Calculated results with some random noise added

| Formula | Symmetry | System | Method | Binding energy (positive if they attract) (In_Hf(-1) + Li_i(+1) → In_Hf–Li_i(0)) [eV] |
|---|---|---|---|---|
| monoclinic HfO2 | P21/c | one Li atom in an interstitial position and a single In atom replacing Hf on neighbouring sites | approximate HSE06 | 1.16 |